A fitted model's guesses for known or invented materials:

At the ML-r2SCAN meta-GGA level, Ba2SiSe4 (space group #12) shows an electron Fröhlich parameter αe of 3.28.

At the ML-r2SCAN meta-GGA level, AuScS2 (space group #62) shows a total IR intensity of 2012 km/mol.

According to ML-r2SCAN meta-GGA, La6IrPt3 (space group #14) has a total DOS at the Fermi energy of 0.80 per eV per atom.

According to ML-r²SCAN+rVV10, P6/mmm YSi2(10-10) on Im-3m Cr(110), fit 2 has a ΔΦ (film relative to the substrate) of -0.24 eV.

At the ML-r2SCAN meta-GGA level, CaMg2Pt9 (space group #194) shows a Fermi velocity vF (rms) of 3.92 ×10⁵ m/s.

According to ML-r2SCAN meta-GGA, YSbRuO6 (space group #163) has an electron density-of-states effective mass of 11.1 m₀.

At the ML-HSE06 hybrid DFT level, Ca2S3O8 (space group #14) shows a bandgap calculated with spin–orbit coupling (SOC) of 5.55 eV.

At the ML-r²SCAN+rVV10 shifted to the HSE06 gap level, HgInCl2F (space group #11) shows a n at 589 nm of 2.19.